Machine-learning estimates for known or invented materials.

- Gd2Mo2O17Sb2Sr3 (P21): ML-r2SCAN meta-GGA gap slope with pressure -2 meV/GPa
- manganese cadmium zirconium sulfide MnCd2ZrS6 (R3): ML-r2SCAN meta-GGA gap slope with pressure 19 meV/GPa
- B12CdH10N2O4 (I4122): ML-r2SCAN+rVV10 gap slope with pressure -39 meV/GPa
- Ge2H18N8O8P2 (P-1): ML-r2SCAN+rVV10 gap slope with pressure 54 meV/GPa
- cadmium phosphide CdP4 (P42/m): ML-r2SCAN meta-GGA gap slope with pressure -59 meV/GPa
- copper magnesium telluride Cu2MgTe2 (Pnnm): ML-r2SCAN meta-GGA gap slope with pressure 43 meV/GPa
- rubidium protactinium oxide Rb8Pa6O19 (I4/m): ML-r2SCAN meta-GGA gap slope with pressure 5 meV/GPa
- H2O12P4Sr (P21/c): ML-r2SCAN meta-GGA gap slope with pressure 80 meV/GPa